ML-r²SCAN predicts that V₃GaSi in P4/mbm, tetragonal has an estimated bandgap energy of 0.00 eV.
ML-r²SCAN gives the (11-20) surface of ZnGaAlAs2S in P3m1 an E_vac − E_VBM of 5.52 eV.
ML-G0W0 with spin-orbit coupling gives CdIn₂SiAs₄ in C2, monoclinic an estimated bandgap energy of 0.86 eV.
ML-r²SCAN predicts that the (100) surface of LiBa2ReN4 in P21/m (from the bulk band edges) has an E_vac − E_VBM of 2.96 eV.
ML-r²SCAN+rVV10 gives a bilayer of VNiSe₃ (remark: this method failed a lab check) a work of separation of 0.367 J/m².
ML-r²SCAN+rVV10 gives amorphous Bi51Al25Y24 oxynitride with 50% N (remark: a learned potential made the glass) a Young's modulus (Y) of 74 GPa.
ML-r²SCAN with HSE06's shift predicts that 40.6SnO₂–28.1HfO₂–27.1GeO₂–4.2Ga₂O₃ glass (mol%) (remark: a learned potential made the glass; this method failed a lab check) has an estimated Eg (Tauc) of 3.45 eV.
ML-r²SCAN+rVV10 predicts that 61.1TiO₂–27.1B₂O₃–11.8La₂O₃ glass (mol%) (remark: a learned potential made the glass) has a Young's modulus (Y) of 86 GPa.
ML-r²SCAN predicts that a TiV₂Ge₂(101) slab in I4/mmm, tetragonal has a γ_surf of 1.88 J/m².
ML-HSE06 + SOC predicts that the InAs/In₀.₅Ga₀.₅As₀.₅Sb₀.₅ heterojunction, pseudomorphic on InP(001) (remark: this method failed a lab check) has a conduction band step from InAs to In₀.₅Ga₀.₅As₀.₅Sb₀.₅ of 0.49 eV.
ML-r²SCAN+rVV10 predicts that 53.9HfO₂–33.7SiO₂–12.4Ta₂O₅ glass (mol%) (remark: a learned potential made the glass) has a Young's modulus (Y) of 99 GPa.
ML-r²SCAN+rVV10 gives C₃H₄N₃ORbS₃ in P-1, triclinic a conduction-band effective mass of 2.60 m_0.